formula	space group	case	method	remark	(+/0) charge transition level above the VBM [eV]
CsNbB₂O₆	Pmn2₁, orthorhombic	Cr dopant on a Nb site	ML-hybrid DFT (HSE06)	further charges may be stable	1.28
BiBO3	P6322	O vacancy	ML-DD-RSH-CAM	further charges may be stable	3.45
ferroelectric orthorhombic zirconia	-	interstitial Li	ML-r2SCAN with HSE06 band edges	further charges may be stable	4.88
SrZnPF	P4/nmm, tetragonal	vacant F site	ML-r2SCAN with HSE06 band edges	further charges may be stable	1.65
HgRh2Se4	Fd-3m	La on Hg's site	ML-DD-RSH-CAM	further charges may be stable	0.93
SrZnS2	I-42d	Zn on S's site	ML-r2SCAN with HSE06 band edges	further charges may be stable	2.02
Ca₃Hg₃Sb₄	I4̄3d, cubic	Sb on the Hg site	ML-r2SCAN with HSE06 band edges	further charges may be stable	0.69
KHfS₂F	P2₁/m, monoclinic	Cr dopant on a Hf site	ML-r2SCAN with HSE06 band edges	further charges may be stable	0.53
MgSe	F-43m	interstitial Mg	ML-hybrid DFT (HSE06)	further charges may be stable	3.42
B₁₂OS	R3m, rhombohedral	S interstitial	ML-hybrid DFT (HSE06)	further charges may be stable	0.92
scandium phosphate (ScPO₄)	I4₁/amd, tetragonal	O interstitial	ML-r2SCAN with HSE06 band edges	further charges may be stable	1.15
Ag3NbSe2S2	Cmm2	interstitial H	ML-hybrid DFT (HSE06)	further charges may be stable	1.04
Y₃ScS₆	Pnnm, orthorhombic	Y interstitial	ML-hybrid DFT (HSE06)	further charges may be stable	1.39
ReC₄O₄Cl	P23, cubic	Mo dopant on a Re site	ML-r2SCAN with HSE06 band edges	further charges may be stable	1.05
Rb2AgNbS4	Fddd	interstitial H	ML-hybrid DFT (HSE06)	further charges may be stable	1.81
Mg₂HgZnSe₄	I4̄2m, tetragonal	Al dopant on a Zn site	ML-hybrid DFT (HSE06)	further charges may be stable	2.14
PtN₂Te₂	C2/m, monoclinic	vacant N site	ML-DD-RSH-CAM	further charges may be stable	0.20
BaSc₂Ge₂O₈	P2₁/c, monoclinic	O interstitial	ML-hybrid DFT (HSE06)	further charges may be stable	1.29
tin nitride (Sn₃N₄)	Fd3̄m, cubic	Nd dopant on a Sn site	ML-hybrid DFT (HSE06)	further charges may be stable; 4f levels left out	0.33
Zn₃Sb₂Se₆	I4̄3m, cubic	Sb interstitial	ML-r2SCAN+rVV10 with HSE06 band edges	further charges may be stable	1.29
Cu2Al2TeS3	C2	F on S's site	ML-hybrid DFT (HSE06)	further charges may be stable	1.80
FeSbSe	P2₁/c, monoclinic	Br dopant on a Se site	ML-r2SCAN with HSE06 band edges	further charges may be stable	0.62
InAlTe₃	Cc, monoclinic	Si dopant on an Al site	ML-hybrid DFT (HSE06)	further charges may be stable	1.24
SnTa₂O₆	C2/c, monoclinic	Mn dopant on a Ta site	ML-r2SCAN with HSE06 band edges	further charges may be stable	0.15
strontium orthosilicate (Sr₂SiO₄)	Fddd, orthorhombic	O interstitial	ML-r2SCAN with HSE06 band edges	further charges may be stable	0.79
C₁₃H₉ClN₂O₂	P2₁, monoclinic	F dopant on an O site	ML-hybrid DFT (HSE06)	further charges may be stable	1.16
InSnF₃	Cm, monoclinic	vacant F site	ML-DD-RSH-CAM	further charges may be stable	1.97
stannite Ag₂ZnSiS₄	-	Zn on the Ag site	ML-hybrid DFT (HSE06)	further charges may be stable	2.35
Hg₄CdSe₅	I4̄, tetragonal	Hg interstitial	ML-hybrid DFT (HSE06)	further charges may be stable	0.25
C₂₆H₂₂N₂O₁₀S₂	P1̄, triclinic	O interstitial	ML-r2SCAN with HSE06 band edges	further charges may be stable	0.47
tin(IV) fluoride (SnF₄)	I4/mmm, tetragonal	Pt dopant on a Sn site	ML-r2SCAN+rVV10 with HSE06 band edges	further charges may be stable	1.53
K₂AgIrCl₆	R3̄, rhombohedral	vacant Cl site	ML-hybrid DFT (HSE06)	further charges may be stable	0.86